Estimates, from a fitted model

ML-estimated total thermal conductivity [W/m·K]:
CuCr1.6Sn0.4S4 is 1.7
In1.8Bi0.2Ni3.05Se0.62S1.32 is 9
RbLu(WO4)2 is 2.7
PCS is 6.6
InSi7 is 17
La0.1Os0.9B6 is 30
NaCF2 is 2.7
Gd3AlO5.85S0.15 is 2.7
CaTa2.33Nb1.67O11 is 2.2
Bi4GaF4 [P6_3, No. 173] is 4.2
Ti0.76Nb0.24S is 11
Pr3Al2GaS9 is 1.1
Sr2Sb9RuCl3O16 is 1.4
Cd0.25Mn0.75Te [F-43m, No. 216] is 2.2
LiCa3H3I4 is 1.4
Ca0.7Sr0.3F2 is 4.0